Learned estimates of DFT results for materials that may not exist:

Calculations on HfYGe2 in Pmc2_1 with ML-r2SCAN yield a predicted band gap of 0.00 eV.
With ML-r2SCAN, we obtain for the Ge4Si5O18(10-1) surface in C2 a surface energy of 1.24 J/m2.
Calculations on Sr4ZrN5 in I4 with ML-r2SCAN yield a formation energy of -0.98 eV/atom.
With ML-r2SCAN, we obtain for SiO2-MgO-Ta2O5 glass (molar ratio 65.6:25.1:9.3) (remark: a learned potential made the glass) a formation energy of -2.92 eV/atom.
Calculations on Ba2Mg2Al15 in R-3m with ML-r2SCAN+rVV10 yield a shear modulus of 34.3 GPa.
Calculations on Mg2Ge2As3P in C2 (at 300 K) with ML-r2SCAN yield an isotopically pure lattice thermal conductivity of 14.7 W/(m K).
With ML-r2SCAN+rVV10, we obtain for the fcc Au(111)/orthorhombic Cs2S3(110) interface (remark: this method failed a lab check) a work of separation of 0.51 J/m².
With ML-r2SCAN, we obtain for the Co2CuGe2(001) surface in Pmma a work function of 4.73 eV.